Estimates, from a fitted model

Table. ML-estimated characteristic Debye temperature [K].
Bi2Ga = 127
K(MnAs)2 (No. 139) = 219
Ce3Al4Ge6 = 278
KEu4MgCd2As5 = 219
Yb5Co4Ge14 = 274
ZnPdP = 264
SiAl4S7 = 374
Sr0.92Sb1.3Ni4Ge10.7 = 314
Rb2Cr3As2.96P0.04 = 197
CsCoAs = 162
SiP1.8Se0.2 = 384
HCo3 = 458
GaP0.17As0.83 = 353
Hf0.9Zr0.1N0.97O0.01 = 444
IrCd = 248
Mn2Pt3C = 277
TmFeC2 = 450
WIr2Ge = 262
Ag0.57Sr0.43Sn3 (No. 194) = 172
CsV2IrO7 = 268
Pd6W6C = 337
SrGe3Au = 258
Fe3RhSi = 368
Na2As3Ru3 = 270
LaNiB2 = 436
Mg9Ta2Ir3 = 290
Nb0.8Y0.2 = 217
BaMn2(PO4)2·H2O = 423
Gd5Rh4 = 189
Mn0.7Ge0.3S2 = 325
P0.1As0.9 = 250
Mo5P1.09B1.91 = 497